Estimated by a model fitted to DFT

Within ML-estimated HSE06, substitutional Be on the Hf sublattice paired with an extra, interstitial Na atom in monoclinic HfO2 (remark: shallow levels aren't counted) is found to have a ε(+2/+1) above the valence band maximum of 0.42 eV.